Task: estimate the ML-DFT (r2SCAN) result for monoclinic SnTc$_3$ZnLa$_4$Ge$_3$ (#12).
Answer: bulk modulus B$_0$ 82 GPa

Task: estimate the ML-r2SCAN+rVV10 result for triclinic SnAl$_4$TeSe$_{12}$ (#1).
Answer: heat of formation -0.6 eV atom⁻¹

Q: What does ML-r2SCAN+rVV10 give for a neutral S vacancy in Na2MnZr2S6 (C2/m) (S-rich)?
A: The E$_f$ is 4.1 eV.

Task: estimate the ML-r2SCAN+rVV10 result for a (112) slab of tetragonal Bi$_3$Dy$_5$S (#140).
Answer: E$_{vac}$ − E$_F$ 3.2 eV

Task: estimate the ML model of a dielectric-dependent hybrid with spin–orbit coupling result for the β-Al$_{0.5}$In$_{0.25}$Ga$_{1.25}$O$_3$/β-AlIn$_x$Ga$_{1-x}$O$_3$ (x = 0.25) heterojunction on β-Al$_{0.5}$Ga$_{1.5}$O$_3$(010) (remark: this method failed a lab check).
Answer: CBO (β-AlIn$_{0.25}$Ga$_{0.75}$O$_3$ − β-Al$_{0.5}$In$_{0.25}$Ga$_{1.25}$O$_3$) 0.4 eV

Task: estimate the ML-HSE06 with spin–orbit coupling result for Ge0.96875Sn0.03125/AlAs0.9375P0.0625 on Si0.75Ge0.25(001) (remark: this method failed a lab check).
Answer: VBO (Ge$_{0.96875}$Sn$_{0.03125}$ − AlAs$_{0.9375}$P$_{0.0625}$) 1.3 eV

Task: estimate the ML-r2SCAN+rVV10 result for monolayer arsenene on Mo(110).
Answer: work of adhesion W$_{adh}$ for rigid separation 2.1 J/m^2

Q: What does ML-r2SCAN+rVV10 give for rhombohedral Cd$_4$RbAs$_2$P (#166)?
A: The free-carrier plasma frequency is 0.6 eV.

Task: estimate the ML-r2SCAN+rVV10 result for monoclinic Rb$_{15}$K$_5$Cs$_{10}$Br$_{18}$Cl$_{12}$ (#15).
Answer: G 7 GPa

Q: What does an ML model of a dielectric-dependent hybrid with spin–orbit coupling give for the Y$_{0.5}$Bi$_{0.5}$Al$_{0.5}$Lu$_{0.5}$O$_3$/PbTiO$_3$ heterojunction on PbHf$_{0.5}$Ge$_{0.5}$O$_3$(001) (remark: this method failed a lab check)?
A: The CBO (PbTiO$_3$ − Y$_{0.5}$Bi$_{0.5}$Al$_{0.5}$Lu$_{0.5}$O$_3$) is -1.5 eV.

Q: What does ML-HSE06 with spin–orbit coupling give for the AlAs$_{1-x}$P$_x$ (x = 0.9375)/AlAs$_{1-x}$P$_x$ (x = 0.375) heterojunction on GaP$_{0.9375}$Sb$_{0.0625}$(001) (remark: this method failed a lab check)?
A: The CBO (AlAs$_{0.625}$P$_{0.375}$ − AlAs$_{0.0625}$P$_{0.9375}$) is 0.1 eV.

Q: What does ML-DFT (r2SCAN) give for the largely disordered Zn$_3$Ru/ZrO$_2$ interface, with 7 O/nm² at the interface (remark: a learned potential made the glass)?
A: The work of adhesion W$_{ad}$ for rigid separation is 3.1 J/m^2.

Task: estimate the ML-DFT (r2SCAN) result for the crystalline TaWN$_2$/ZrO$_2$ interface (remark: a learned potential made the glass; this method failed a lab check).
Answer: effective work function (EWF) 4.4 eV

Q: What does ML-DFT (PBEsol) give for trigonal Ca$_3$Si (#162)?
A: The G is 17 GPa.

Q: What does ML-r2SCAN, quasi-harmonic to first order give for Ac4Al3ScO12 (Im-3m)?
A: The r2SCAN-calculated average linear thermal expansivity at T = 300 K is 9 ppm/°C.

Q: What does ML-HSE06 with spin–orbit coupling give for the Al$_x$Ga$_{1-x}$Sb (x = 0.125)/In$_{0.3125}$Al$_{0.6875}$As$_{0.4375}$Sb$_{0.5625}$ heterojunction on InAs(110) (remark: this method failed a lab check)?
A: The CBO (In$_{0.3125}$Al$_{0.6875}$As$_{0.4375}$Sb$_{0.5625}$ − Al$_{0.125}$Ga$_{0.875}$Sb) is 0.1 eV.